Estimates for ideal, clean interfaces

tetragonal Zr5Te4(100)/tetragonal ZnSnP2(110) interface by surrogate r2SCAN+rVV10 (remark: this method failed a lab check: work of separation) → work of separation 1.16 J/m2
Co(0001)/cubic perovskite-structured SrVO3(110) interface by surrogate r2SCAN+rVV10 (remark: this method has passed no lab check, and failed one on pairs that react) → work of separation 1.53 J/m2
rhombohedral RbHoSe2(0001)/SiO2(101) [P4_12_12] interface by surrogate r2SCAN+rVV10 → work of separation 0.53 J/m2
face-centered cubic Ni(100)/tetragonal Sn(110) interface by surrogate r2SCAN+rVV10 → work of separation 2.91 J/m2
Pm-3m MgAu(110) on Pm-3m Ca3BiN(110) by surrogate r2SCAN+rVV10 (remark: this method failed a lab check: work of separation) → work of separation 0.81 J/m2
cubic Mo3Si(111)/hexagonal TlInS2(0001) interface by surrogate r2SCAN+rVV10 (remark: this method failed a lab check: work of separation) → work of separation 0.98 J/m2
tetragonal BaSrTi2O6(100) [perovskite (110)]/ilmenite-type CaSnO3(10-14) interface by surrogate r2SCAN+rVV10 → work of separation 1.66 J/m2
CrB-type TaB(010)/TaN(10-10) [P-6m2] interface by surrogate r2SCAN+rVV10 → work of separation 4.05 J/m2
Sb(0001)/baryte-structured BaSO4(100) interface by surrogate r2SCAN+rVV10 (remark: this method failed a lab check: a work of adhesion's change between two substrates) → work of separation 0.28 J/m2
Mo(110)/Al-terminated 211 MAX-structured Nb2AlC(0001) interface by surrogate r2SCAN+rVV10 (remark: this method has passed no lab check, and failed one on pairs that react) → work of separation 4.36 J/m2
hexagonal Pt2B(0001)/tetragonal V3B2(100) interface by surrogate r2SCAN+rVV10 → work of separation 4.53 J/m2
cubic LaMg2(100)/WC-type MoP(10-10) interface by surrogate r2SCAN+rVV10 → work of separation 2.94 J/m2
hexagonal Mg(10-10)/orthorhombic Sr2Si(001) interface by surrogate r2SCAN+rVV10 (remark: this method failed a lab check: work of separation) → work of separation 0.99 J/m2
Cmcm ScSi(111) on P6/mmm TiB2(0001) by surrogate r2SCAN+rVV10 → work of separation 3.91 J/m2
HfO2(010) [Pbca]/trirutile Bi2MgO6(101) interface by surrogate r2SCAN+rVV10 → work of separation 2.83 J/m2
Fe(110)/FeSi-structured RhSi(110) interface by surrogate r2SCAN+rVV10 (remark: this method has passed no lab check, and failed one on pairs that react) → work of separation 3.65 J/m2